Surrogate-model predictions

At the ML-predicted r2SCAN+rVV10 level, P63/mmc NiAs(10-11) on Pnnm Pd2B(101) shows a work of separation of 2.7 J/m².

According to ML-predicted r2SCAN+rVV10, monoclinic La2SiO5(100) with an α-Ga(001) overlayer (remark: this method failed a lab check: work of separation) has a work of separation of 0.82 J/m².